# Estimates from a network trained on simulations (not calculations)

- monoclinic In4PdN [C2/c]: ML-r²SCAN 450 nm reflectance 56.5 %
- La2S2Te [P63/mmc]: ML-r²SCAN m* of holes parallel to the (001) plane 0.75 m0
- orthorhombic CaCu2GeSe4 [I222]: ML-HSE06 estimated minimum direct band gap with spin-orbit coupling 1.06 eV
- rhombohedral Nb2Cr3Si [R-3m]: ML-r²SCAN interband ε_2 at 0.5 eV 73